Rough figures, taken from calculations and perturbed at random.

Q: What is the approximate r2SCAN (0 0 1) in-plane migration barrier for interstitial Pd diffusion in hexagonal lanthanum sesquioxide (q=+2)? A: 2.00 eV.
Q: What is the approximate HSE06 migration energy (E_m) for three-dimensional transport for interstitial Hf diffusion in fluorite-type calcium difluoride (q=+2, unpaired electrons: 2)? A: about 3.16 eV.
With exchange and correlation described by approximate r2SCAN, the migration energy (E_m) for three-dimensional transport for P migration by the interstitial mechanism in LaAlO3 (R-3c, rhombohedral, charge -1) (remark: r2SCAN's barrier changed by -0.32 eV from the smaller supercell to the larger, so it may not be converged in the cell's size) is about 1.32 eV.
[approximate r2SCAN] The migration energy (E_m) for three-dimensional transport for interstitial Sn diffusion in indium monophosphide (q=+2) is about 0.71 eV.
The approximate HSE06 migration energy along [0 0 1] for Mg migration by the interstitial mechanism in Si2N2O (Cmc21, orthorhombic, charge +2) is 0.66 eV.
For interstitial Pt diffusion in zinc-blende boron nitride (q=0), approximate HSE06 gives the migration energy (E_m) for three-dimensional transport as about 4.40 eV.
Approximate r2SCAN predicts the (0 0 1) in-plane migration barrier for Ge migration by the interstitial mechanism in ZnO (P63mc, wurtzite, charge +4) (remark: In r2SCAN a form with the displaced host atom further from the guest, or the host further rearranged, lies up to 0.5 eV below the lowest compact form) to be about 1.94 eV.
Next is interstitial C diffusion in indium monophosphide (q=0, unpaired electrons: 2) (remark: If the spin changes on the way, to 0 unpaired electrons, the barrier in r2SCAN could be as low as 1.05 eV; If the spin changes on the way, to 0 unpaired electrons, the barrier in HSE06 could be as low as 1.12 eV), where approximate r2SCAN puts the migration energy (E_m) for three-dimensional transport at 1.65 eV.
If approximate r2SCAN is used for B migration by the interstitial mechanism in GaP (F-43m, zinc-blende, charge +1), the resulting migration energy (E_m) for three-dimensional transport is 0.96 eV.
Result for W-vacancy-assisted migration of W-site Re in wolfram (remark: The final single points moved r2SCAN's barrier by +0.27 eV, so it depends on the k-points, or on which electronic state a run finds), approximate r2SCAN level, migration energy (E_m) for three-dimensional transport: about 2.4 eV.
In the case of interstitial Br diffusion in bixbyite diindium trioxide (q=+1), the migration energy (E_m) for three-dimensional transport from approximate HSE06 is 1.3 eV.
The value we adopt for the approximate HSE06 migration energy along [0 0 1] of In migration by the interstitial mechanism in GeO2 (P42/mnm, rutile, charge +3) (remark: In r2SCAN a form with the displaced host atom further from the guest, or the host further rearranged, lies up to 0.5 eV below the lowest compact form) is 0.73 eV.
Here the migration energy (E_m) for three-dimensional transport for Co-vacancy-assisted migration of Co-site W in fluorite-type cobalt disilicide is given by approximate r2SCAN as about 2.75 eV.
For a system consisting of interstitial Si diffusion in rhombohedral yttrium oxide fluoride (q=0) (remark: In r2SCAN a form with the displaced host atom further from the guest, or the host further rearranged, lies up to 0.4 eV below the lowest compact form; In r2SCAN the search met a form with two or more host atoms on other elements' sites, 1.7 eV under the path's top), the approximate HSE06 (0 0 1) in-plane migration barrier is about 1.4 eV.
Using approximate r2SCAN, we find that the migration energy (E_m) for three-dimensional transport for Cd-vacancy-assisted migration of Cd-site Li in cadmium(II) telluride (q=-3) (remark: The guest and the vacancy have formal charges of one sign, so they may repel, and be kept together only by the definition) is 0.65 eV.
Based on approximate r2SCAN, the migration energy along [0 0 1] for interstitial Au diffusion in rutile germanium(IV) oxide (q=+3) is estimated at 0.59 eV.
Estimated migration energy along [0 1 0] for Ga-vacancy-assisted migration of Ga-site Sc in β-gallium sesquioxide (q=-3) (remark: r2SCAN's barrier changed by -0.47 eV from the smaller supercell to the larger, so it may not be converged in the cell's size) (approximate r2SCAN): about 1.80 eV.
